{"compound": "Zn7CdSe8", "space_group": "F-43m", "system": "substitutional lithium on the zinc site, in the growth regime where the defect forms most readily", "method": "ML-r2SCAN with HSE06 band edges", "remark": "further charges may be stable", "defect formation energy at mid-gap [eV]": -0.03}